Surrogate-model predictions

[ML-HSE06] 4H-SiC, Sn_Si-Ti_Si pair: binding energy (positive if they attract) (Sn_Si(0) + Ti_Si(-1) → Sn_Si–Ti_Si(-1)) = -0.01 eV
[estimated HSE06] zinc-blende GaAs, nearest-neighbor pair of a Cu_i interstitial and substitutional Re on the Ga sublattice: binding energy for Re_Ga(0) + Cu_i(+1) → Re_Ga–Cu_i(+1) = 0.4 eV
[ML-estimated HSE06] quartz-type GeO2, Al_Ge-Cr_i complex: binding energy associated with Al_Ge(-1) + Cr_i(+2) → Al_Ge–Cr_i(+1) = 2.29 eV
[ML-predicted HSE06] zinc-blende SiGe [F-43m], O at a site normally held by Si as a nearest neighbour of the H_i defect, an ordered alloy: charge-neutral pair binding energy = 1.86 eV
[ML-estimated r2SCAN] zinc-blende AlAs, C_Al with a neighbouring V_Al in the -2 charge state: migration barrier = 2.63 eV
[ML-predicted HSE06] germanium, N_Ge substitutional defect next to interstitial Cr: defect-pair binding energy for N_Ge(-1) + Cr_i(+1) → N_Ge–Cr_i(0) = 1.67 eV
[estimated HSE06] zinc-blende InP, O interstitial beside F in place of one P atom: energy gain upon F_P(+2) + O_i(0) → F_P–O_i(+2) = 0.68 eV
[ML-HSE06] monoclinic ZrO2 [P21/c], one W atom in place of a host Zr atom immediately neighbouring the H interstitial: binding energy, neutral complex from neutral partners = 1.61 eV
[surrogate r2SCAN] diamond, Ti_C with a neighbouring V_C, q = 0: hopping barrier for long-range diffusion = 8.4 eV
[ML-predicted HSE06] alpha-quartz SiO2 [P3221], P_Si-Sc_Si pair: binding energy at E_F = mid-gap = 1.51 eV
[surrogate HSE06] bixbyite Y2O3, Zn_Y substitution paired with Zr in place of one Y atom (remark: shallow levels aren't counted): ε(+1/0) referenced to the valence band edge = 0.87 eV
[estimated HSE06] 2H-MoS2, 1NN complex of a single Al atom replacing Mo with a single F atom replacing S: binding energy for all-neutral constituents = 1.86 eV
[surrogate HSE06] orthorhombic Si2N2O, mobile interstitial Pd, q = +2: activation energy for migration = 0.57 eV
[ML-estimated HSE06] θ-Al2O3, Ge on Al's site next to Te on O's site (remark: shallow levels aren't counted): +3/+2 ionization level above the VBM = 0.82 eV
[ML-predicted HSE06] beta-Si3N4 [P63/m], nearest-neighbor pair of interstitial Mn and B at a Si site (remark: shallow levels aren't counted): -1/-2 thermodynamic level (from VBM) = 5.6 eV
[ML-estimated HSE06] ceria (CeO2) [Fm-3m], Hf on Ce's site next to interstitial Li: binding energy (attraction positive) for Hf_Ce(0) + Li_i(+1) → Hf_Ce–Li_i(+1) = 0.36 eV
[ML-predicted HSE06] cuprite (Cu2O), B on Cu's site next to interstitial Cr: complex binding energy, B_Cu(0) + Cr_i(+1) → B_Cu–Cr_i(+1) = 0.95 eV
[surrogate HSE06] monoclinic HfO2, Sr_Hf substitution beside substitutional Ni on the Hf sublattice (remark: shallow levels aren't counted): ε(-4/-5) referenced to the valence band edge = 5.63 eV
[estimated r2SCAN] Ti, C_Ti-V_Ti pair, hcp: migration barrier = 1.53 eV
[ML-predicted r2SCAN] rhombohedral LiTaO3, S(i) [0]: energy barrier for diffusion (excluding formation) = 0.75 eV
[surrogate r2SCAN] GaN, interstitial Fe [+3], wurtzite: diffusion barrier = 1.48 eV
[estimated r2SCAN] InGaAs2 [P-4m2], +1 state of interstitial Li atoms, ordered zinc-blende: migration enthalpy = 0.53 eV
[ML-predicted HSE06] 2H-AlN, Hf on Al's site next to Mn on Al's site: binding energy for Hf_Al(+1) + Mn_Al(0) → Hf_Al–Mn_Al(+1) = 0.21 eV
[surrogate HSE06] SnO [P4/nmm], migration of interstitial Fe, tetragonal, charge +2: energy barrier for diffusion (excluding formation) = 0.66 eV